A fitted model's guesses for materials that may not exist:

## bilayer NbFeTe4
ML-r²SCAN+rVV10 results
remark: this method failed a lab check
work of separation W_sep: 0.365 J m-2

## bilayer LiTcO2F4
ML-r²SCAN+rVV10 results
remark: this method failed a lab check
work of separation W_sep: 0.287 J m-2